According to ML-r2SCAN on a learned potential's paths, scandium vacancy migration in orthorhombic ScZr3N5 [Cmcm, #63] (ion charge: 3, path: the easiest) has a barrier height for migration of 2.58 eV.
At the ML-r2SCAN on a learned potential's paths level, scandium hopping between interstitial positions in hexagonal ScTe [P63/mmc, #194] (path: the easiest) shows a barrier height for migration of 0.91 eV.
According to ML-HSE06 on a learned potential's paths, Cl migration by the vacancy mechanism in C10H13ClN6O3 [P-1] (charge: 3, path: the easiest) has a barrier height for migration of 1.22 eV.
At the ML-r2SCAN on a learned potential's paths level, silicon hopping between interstitial positions in tetragonal BeCdSi2As4 [I-4, #82] (ion charge: 3, path: the easiest) shows a barrier height for migration of 0.79 eV.